# Neural-network predictions for known or invented materials

Crystal, Functional, Remark, Ec − EF at the interface [eV]
P6/mmm BaAg5(0001)/I-42d MgGeP2(110) Schottky contact, ML-r²SCAN+rVV10 with HSE06 band edges, this method failed a lab check, 0.97
P-3m1 Ta2C(0001) on P-4m2 AlGaAs2(112) [zincblende (110)], ML-r²SCAN+rVV10 with HSE06 band edges, this method failed a lab check, 0.60
P-62m TaN(10-10)/Fm-3m GeTe(100) Schottky contact, ML-r²SCAN+rVV10 with HSE06 band edges, this method failed a lab check, 0.27
Fm-3m Rh(100)/Pa-3 RuS2(100) Schottky contact, ML-r²SCAN+rVV10 with HSE06 band edges, this method failed a lab check, 0.26
Fm-3m Co(111)/C2/c Ta2O5(100) Schottky contact, ML-r²SCAN+rVV10 with HSE06 band edges, this method failed a lab check, 0.80
I41/amd Mo2N(001)/P21/c AuF3(11-1) Schottky contact, ML-r²SCAN+rVV10 with HSE06 band edges, this method failed a lab check, 1.21
Fddd TiSi2(111)/P42/mnm SnO2(100) Schottky contact, ML-r²SCAN+rVV10 with HSE06 band edges, this method failed a lab check, -0.40
P63/mmc AuSn(0001)/C2/c BeP2(110) Schottky contact, ML-r²SCAN+rVV10 with HSE06 band edges, this method failed a lab check, 0.89
P-6m2 TaN(10-10)/Fm-3m NaI(100) Schottky contact, ML-r²SCAN+rVV10 with HSE06 band edges, this method failed a lab check, 3.67
C2/m Sr2Ru3O10(10-1)/Cmc21 SrBi2Ta2O9(100) Schottky contact, ML-r²SCAN+rVV10 with HSE06 band edges, this method failed a lab check, 1.68
Fm-3m HoAs(100)/I-42d AgAlSe2(103) Schottky contact, ML-r²SCAN+rVV10 with HSE06 band edges, this method failed a lab check; 4f levels left out, 0.96
"P4/mmm FePt(101)/R-3m KNdTe2(0001) Schottky contact, coincidence cell 2", ML-r²SCAN+rVV10 with HSE06 band edges, this method failed a lab check; 4f levels left out, 1.72
Fm-3m HfN(100)/P63/mmc MoTe2(0001) Schottky contact, ML-r²SCAN+rVV10 with HSE06 band edges, this method failed a lab check, 0.27
P63/mmc Zr2InN(0001) on Pm-3m TlCl(100), ML-r²SCAN+rVV10 with HSE06 band edges, this method failed a lab check, 0.52
Fm-3m YB12(100) on P63/mmc BaNiO3(11-20), ML-r²SCAN+rVV10 with HSE06 band edges, this method failed a lab check, 0.48
P-3m1 Co2AlSi2(0001)/Fd-3m C(111) Schottky contact, ML-r²SCAN+rVV10 with HSE06 band edges, this method failed a lab check, 4.38
I41/amd WB(001)/P63/mmc MoS2(0001) Schottky contact, ML-r²SCAN+rVV10 with HSE06 band edges, this method failed a lab check, 0.43
P213 CoSi(111)/Fd-3m La2Hf2O7(110) Schottky contact, ML-r²SCAN+rVV10 with HSE06 band edges, this method failed a lab check, 2.22
Pm-3m YbIn(100)/P-3m1 Ge2As2Te5(0001) Schottky contact, ML-r²SCAN+rVV10 with HSE06 band edges, this method failed a lab check, -0.03
I4/mmm Hf3Te2(001) on Pnma Cs2S(100), ML-r²SCAN+rVV10 with HSE06 band edges, this method failed a lab check, 2.74
Fm-3m Cu(100) on P4/nmm BaHCl(001), ML-r²SCAN+rVV10 with HSE06 band edges, this method failed a lab check, 1.74
Pmmn Ag3Sn(001)/Fm-3m BaF2(111) Schottky contact, ML-r²SCAN+rVV10 with HSE06 band edges, this method failed a lab check, 3.34
P-3m1 Sb2Te(0001) on R-3m RbYS2(0001), ML-r²SCAN+rVV10 with HSE06 band edges, this method failed a lab check, 2.97
P6/mmm ScB2(10-11)/F-43m BeSe(110) Schottky contact, ML-r²SCAN+rVV10 with HSE06 band edges, this method failed a lab check, 1.30